Learned estimates of DFT results for materials that may not exist

Compound & Space group & Functional & Remark & Result \\
\hline
Ba7Ca2Mg5O20 & R-3m & ML-DFT-HSE06 & - & optical permittivity ε$_{opt}$ 3.34 \\
BaTiO$_3$(110) [P4mm]/PbZrO$_3$(001) [Pbam] interface & - & ML-r2SCAN+rVV10 with HSE06 band edges & - & valence band lineup (BaTiO$_3$ measured from PbZrO$_3$) -1.25 eV \\
a-Ti$_{0.79}$W$_{0.21}$O$_{2.21}$ & - & ML-r2SCAN+rVV10 & a learned potential made the glass & density ρ 4.62 g/cm3 \\
SrZr$_{0.5}$Ti$_{0.5}$O$_3$/SrTiO$_3$ grown on PrScO$_3$(001) & - & an ML model of a dielectric-dependent hybrid + spin-orbit coupling & this method failed a lab check & conduction band lineup (SrTiO$_3$ measured from SrZr$_{0.5}$Ti$_{0.5}$O$_3$) -0.72 eV \\
Er$_3$Si$_5$/3C-SiC(100) interface & - & ML-DFT-r2SCAN & - & energy per unit interface area 1.74 J/m² \\
NiBiF$_5$ & C2/c & ML-r2SCAN+U & without LO-TO splitting & top zone-centre optical mode 525 cm-1 \\
Ir$_4$GeSi$_3$ & Pm & ML-DFT-r2SCAN & - & estimated E$_g$ 0.00 eV \\
Al$_2$ZnAs$_2$Te & Cmc2$_1$ & ML-DFT-r2SCAN & - & high-frequency dielectric constant ε$_∞$ (r2SCAN) 8.3 \\